| Compound | Space group | System | Theory | Remark | Result |
|---|---|---|---|---|---|
| Mn3Al4Rh2O12 | P21 | - | ML-r²SCAN+U | - | mean electron effective mass 3.9 electron masses |
| non-crystalline Al$_{10}$Ag$_7$S$_{83}$ (at.%) | - | - | ML-r²SCAN with HSE06's shift | a learned potential made the glass; this method failed a lab check | estimated Tauc gap 1.72 eV |
| triclinic SrGaAsO$_5$ | P-1, no. 2 | - | ML-r2SCAN | - | bulk modulus 98 GPa |
| a-Co$_{66}$Ta$_5$P$_{29}$ (at.%) | - | - | ML-r2SCAN | a learned potential made the glass; the modulus is about 15% above a fully relaxed glass's | Young's modulus 180 GPa |
| monoclinic KBa$_7$Cu$_4$(PO$_4$)$_7$(SO$_4$) | Pm, no. 6 | - | ML-r²SCAN+U | - | bulk modulus 58 GPa |
| interface of InAs$_{0.9375}$Sb$_{0.0625}$ with Al$_{0.5}$Ga$_{0.5}$As$_{0.25}$Sb$_{0.75}$, coherently strained to (001)-oriented InAs | - | - | ML-HSE06 + spin-orbit coupling | this method failed a lab check | hole barrier from the first layer into the second -0.23 eV |
| CsRbHfSnS4 | Pc | (011) surface | ML-r2SCAN | - | surface energy 0.20 J/m² |
| La4Mn4Co2O17 | Fd-3m | O migration by the interstitial mechanism, path: the easiest | ML-HSE06 on a learned potential's paths | - | migration barrier 1.17 eV |